Properties predicted by machine learning for possibly hypothetical materials

ML-r2SCAN+rVV10 with HSE06 band edges run on P-3m1 MgZn2N2(10-11) with a Fm-3m Li2Se(110) overlayer finished: CBO (Li2Se relative to MgZn2N2) = 1.0 eV
ML-r2SCAN+rVV10 with HSE06 band edges run on P4/nmm LaCuOS(001) with an Amm2 KNbO3(010) overlayer finished: CBO (KNbO3 relative to LaCuOS) = -2.4 eV
ML-r2SCAN+rVV10 with HSE06 band edges run on I4_1/a CaZnF4(112) with a R-3m TlSbTe2(0001) overlayer finished: CBO (TlSbTe2 relative to CaZnF4) = -1.7 eV
ML-r2SCAN+rVV10 with HSE06 band edges run on P-4m2 Ga2AsP(001) [zincblende (100)] on I41/amd ScPO4(110) finished: CBO (Ga2AsP relative to ScPO4) = -0.2 eV
ML-r2SCAN+rVV10 with HSE06 band edges run on F-43m InSb(111)A with a C2/c VS4(11-1) overlayer finished: CBO (VS4 relative to InSb) = 0.7 eV
ML-r2SCAN+rVV10 with HSE06 band edges run on R-3m YOF(0001) with a P6_3/mmc GaSe(0001) overlayer, coincidence cell 3 finished: CBO (GaSe relative to YOF) = -2.9 eV
ML-r2SCAN+rVV10 with HSE06 band edges run on Ia-3 Gd2O3(110) with a Fm-3m MgS(100) overlayer (remark: 4f levels left out) finished: CBO (MgS relative to Gd2O3) = 0.0 eV
ML-r2SCAN+rVV10 with HSE06 band edges run on Cmcm Gd3NbO7(010) on Fm-3m CaO(100) (remark: 4f levels left out) finished: CBO (Gd3NbO7 relative to CaO) = -1.2 eV